Rough figures, taken from calculations and perturbed at random

crystal; symmetry; system; method; remark; result
InGaZnO4; P2/m; vacancy of O next to a vacancy of Zn, an ordered alloy; approximate HSE06; at or just beyond a band edge in HSE06; ε(0/-2) − E_V 3.53 eV
rutile SnO2; -; complex of Zn substituting for Sn and a H_i interstitial; approximate HSE06; the host may rearrange around Zn_Sn–H_i(+1); reaction energy gain for Zn_Sn(0) + H_i(+1) → Zn_Sn–H_i(+1) 0.63 eV
wurtzite GaN; -; Sn at a Ga site next to interstitial H; approximate HSE06; -; binding energy (Fermi level at the conduction band's bottom) 1.06 eV
rutile GeO2; -; Al on the Ge site next to a V_O vacancy; approximate HSE06; -; energy gain upon Al_Ge(-1) + v_O(0) → Al_Ge–v_O(-1) 0.47 eV
4H-SiC; -; C_i defect directly beside the Al-on-Si substitution; approximate HSE06; -; transition level above valence band (0/-1) 2.36 eV
monoclinic HfO2; -; Si at a site normally held by Hf immediately neighbouring a single N atom replacing O; approximate HSE06; N_O–Si_Hf(+4) has rearranged away from the named sites; complex binding energy, N_O(+4) + Si_Hf(0) → N_O–Si_Hf(+4) 2.66 eV
ZrO2; -; Sn in interstitial configuration in charge state +4, monoclinic; approximate r2SCAN; -; migration enthalpy (along [1 0 1]) 2.12 eV
sinoite (Si2N2O); -; B_Si-N_O complex; approximate HSE06; -; binding energy (positive if they attract) (B_Si(0) + N_O(+1) → B_Si–N_O(+1)) 1.76 eV